In$_{2}$SnSe$_{5}$ (P1, No. 1) | ML-r2SCAN+rVV10 | mean electron effective mass: 0.24 electron masses
Cs$_{2}$CaThTe$_{4}$ (P2/m, No. 10), one cesium and one calcium atom with their lattice sites swapped, charge: 0 | ML-r2SCAN+rVV10 | energy to exchange two nearby atoms: 1.4 eV
Mn2Mg11O13 (C2/m) | ML-r2SCAN | hole mass: 9 m_e
Rb$_{3}$Rh$_{2}$Cl$_{9}$ (R3m, No. 160) | ML-vdW-DF-cx | formation energy: -1.4 eV per atom
Sr$_{6}$InGa$_{2}$As$_{3}$Pd$_{4}$ (Pm, No. 6) | ML-r2SCAN | plasma frequency: 2.6 eV
SrLuMg$_{9}$Ag$_{2}$Hg$_{2}$ (R$\bar{3}$m, No. 166) | ML-r2SCAN | shear modulus: 30 GPa
Lu$_{2}$CuAl$_{3}$ (R$\bar{3}$m, No. 166), (02$\bar{2}$1)-oriented surface | ML-r2SCAN | work function: 3.7 eV
C$_{13}$Br$_{5}$Cl$_{4}$N$_{2}$Se (P$\bar{1}$, No. 2) | ML-r2SCAN+rVV10 | hole mass: 4 m_e
CoNiP$_{2}$ (Pmc2$_{1}$, No. 26), (010)-oriented surface | an ML model of the study of adsorption in HSE06 (starting from r2SCAN's structures) | adsorption energy of NH3 by HSE06: -0.9 eV
Y$_{2}$Rh$_{3}$AuZn$_{2}$ (P$\bar{4}$m2, No. 115), (112)-oriented surface | ML-r2SCAN+rVV10 | work function: 3.9 eV
Ga$_{0.0625}$Al$_{0.9375}$As/Al$_{0.125}$In$_{0.875}$As, strained to GaAs (001) | ML-HSE06 + SOC (remark: this method failed a lab check) | electron barrier from the first layer into the second: -0.6 eV
titanium (Ti) (P6$_{3}$/mmc, No. 194), W in dilute solid solution | ML-r2SCAN | heat of solution from its element: 0.8 eV
Ba$_{3}$Ca$_{2}$Sc$_{4}$B$_{2}$O$_{14}$ (P$\bar{1}$, No. 2) | ML-r2SCAN | electronic permittivity: 3.8
cubic HfO$_{2}$(111)/cubic MgCu$_{2}$(100) interface | ML-r2SCAN+rVV10 (remark: this method failed a lab check) | work of separation: 1.4 J/m²
sodium periodate (NaIO$_{4}$) (P$\bar{1}$, No. 2) | ML-r2SCANh | electronic permittivity: 2.6
Rh$_{3}$Ir gate on a-SiO$_{2}$ | ML-r2SCAN (remark: a learned potential made the glass; this method failed a lab check) | effective work function: 4.7 eV
Mg$_{16}$SiC$_{7}$ (Fm$\bar{3}$m, No. 225) | ML-GW (G₀W₀@HSE06) | predicted band gap: 1.0 eV
amorphous P$_{0.59}$In$_{0.35}$Sn$_{0.06}$O$_{x}$ | ML-r2SCAN+rVV10 (remark: a learned potential made the glass) | formation energy: -2.2 eV/atom
amorphous germanium-silicon-selenium (10 at.% Ge, 10 at.% Si and 80 at.% Se) | an ML model of a learned potential | density: 3.7 g/cm³
amorphous Ga–S (28 at.% Ga and 72 at.% S) | ML-r2SCAN+D3 (remark: a learned potential made the glass) | formation energy: -0.4 eV/atom
Y$_{2}$NiH$_{5}$ (I4mm, No. 107) | ML-r2SCAN | predicted band gap: 0.0 eV
orthorhombic Sc$_{2}$S$_{3}$(001) deposited on tetragonal BaTiO$_{3}$(110) | ML-r2SCAN+rVV10 with HSE06 band edges | valence offset (film less substrate): 1.8 eV
Na2AcBiTe4 (Imma), (10-11) surface | ML-r2SCAN+rVV10 | surface energy: 0.5 J/m²
amorphous Al$_{0.53}$Pb$_{0.47}$O$_{x}$ | ML-r2SCAN+rVV10 (remark: a learned potential made the glass) | Young's modulus: 53 GPa
In$_{0.25}$Ga$_{0.75}$As$_{0.625}$Sb$_{0.375}$/InAs, strained to GaSb (001) | ML-HSE06 + SOC (remark: this method failed a lab check) | electron barrier from the first layer into the second: -0.3 eV
ZrSn$_{3}$O$_{8}$ (P2/m, No. 10) | ML-r2SCAN | formation energy: -2.3 eV per atom
ZnBi$_{2}$Se$_{4}$ (I$\bar{4}$, No. 82) | ML-HSE06 | electronic permittivity: 11
amorphous Ta–N (79 at.% Ta and 21 at.% N, mass density 2.382 g cm⁻³) | ML-r2SCAN (remark: a learned potential made the glass) | static dielectric constant: 18
NbCo2Ga on AlGaN2(000-1) | ML-r2SCAN with HSE06 band edges (remark: this method failed a lab check) | electron barrier: 1.8 eV
NbMn2Ni9 (P4/mmm) | ML-PBEsol | bulk modulus: 212 GPa
amorphous hafnium phosphorus aluminum oxynitride (Hf$_{0.5}$P$_{0.32}$Al$_{0.18}$O$_{1.889}$N$_{0.121}$) | ML-r2SCAN+rVV10 (remark: a learned potential made the glass) | formation energy: -3.1 eV/atom
Zn$_{4}$P$_{6}$SN$_{12}$ (I$\bar{4}$3m, No. 217), one nitrogen and one sulfur atom with their lattice sites swapped, charge: 0 | ML-r2SCAN | energy to exchange two nearby atoms: 4.8 eV